AuCdAlS3 [#8]; ML-r2SCAN; polaronic binding energy of a conduction electron: 21 meV
Zr3Sb4Ir2Pt2 [#215]; ML-r2SCAN; phonon free energy at 200 K: -0.6 meV/atom